# Predictions of a model fitted to DFT for materials that may not exist (not calculations)

Crystal; Symmetry; Functional; Shear modulus [GPa]
Sc2CdCu17Ag; C2221; ML-DFT-r2SCAN; 44.9
intermetallic BaSr2CaGa; #123; ML-DFT-PBEsol; 11.9
IrRhAl; P4/nmm; ML-DFT-r2SCAN; 115
bismuth indium oxide Bi2In2O7; #227; ML-DFT-r2SCAN; 59